# Predictions of a model fitted to DFT for known or invented materials (not first-principles results)

With an ML model of the study of a defect (r²SCAN, against HSE06's band edges), we obtain for a barium interstitial in YLa3O6 [R-3, no. 148] (remark: further charges may be stable) a formation energy of the defect with the Fermi level at mid-gap, under growth conditions that favour it of 0.91 eV.

Calculations on an actinium-on-zinc antisite defect in ZnAc2BaS5 [I4/mcm, no. 140] (defect formation energy minimized over growth conditions) with ML-r²SCAN with HSE06 band edges (remark: further charges may be stable) yield a defect formation energy E^f for a mid-gap Fermi level of 2.20 eV.

With ML-r²SCAN with HSE06 band edges, we obtain for N on S's site in FePS [P21/c] (in the growth that favours it most) (remark: further charges may be stable) a defect formation energy E^f for a mid-gap Fermi level of 2.77 eV.

With an ML model of the study of a defect (r²SCAN, against HSE06's band edges), we obtain for arsenic-site carbon in GaAs [F-43m, no. 216] (remark: further charges may be stable) a formation energy of the defect with the Fermi level at mid-gap, under growth conditions that favour it of 1.47 eV.

With an ML model of the study of a defect (r²SCAN, against HSE06's band edges), we obtain for a hydrogen interstitial in ZrHf3O8 [P-1, no. 2] (remark: further charges may be stable) a formation energy of the defect with the Fermi level at mid-gap, under growth conditions that favour it of 1.02 eV.

With ML-r²SCAN with HSE06 band edges, we obtain for a germanium vacancy in GeSi3O8 [P3221, no. 154] (defect formation energy minimized over growth conditions) (remark: further charges may be stable) a defect formation energy E^f for a mid-gap Fermi level of 6.13 eV.

With ML-r²SCAN+rVV10 with HSE06 band edges, we obtain for a zirconium-on-hafnium antisite defect in AgZrHf4CsSe11 [P-1, no. 2] (defect formation energy minimized over growth conditions) (remark: further charges may be stable) a defect formation energy E^f for a mid-gap Fermi level of 0.02 eV.

With ML-r²SCAN with HSE06 band edges, we obtain for interstitial S in BaSb2S6 [P42/mnm] (in the growth that favours it most) (remark: further charges may be stable) a defect formation energy E^f for a mid-gap Fermi level of 0.57 eV.

Calculations on phosphorus-site germanium in Al2ZnSiP4 [I-42m, no. 121] (defect formation energy minimized over growth conditions) with ML-r²SCAN with HSE06 band edges (remark: further charges may be stable) yield a defect formation energy E^f for a mid-gap Fermi level of 1.25 eV.

With ML-r²SCAN+rVV10 with HSE06 band edges, we obtain for As on Se's site in Rb4Th2(P2Se6)3 [P-1] (in the growth that favours it most) (remark: further charges may be stable) a defect formation energy E^f for a mid-gap Fermi level of 1.11 eV.

Calculations on a cesium self-interstitial in GaCsTeS [C2/c, no. 15] (defect formation energy minimized over growth conditions) with ML-r²SCAN+rVV10 with HSE06 band edges (remark: further charges may be stable) yield a defect formation energy E^f for a mid-gap Fermi level of 1.89 eV.

Calculations on arsenic-site silicon in RuAs2 [Pnnm, no. 58] (defect formation energy minimized over growth conditions) with ML-r²SCAN with HSE06 band edges (remark: further charges may be stable) yield a defect formation energy E^f for a mid-gap Fermi level of 0.75 eV.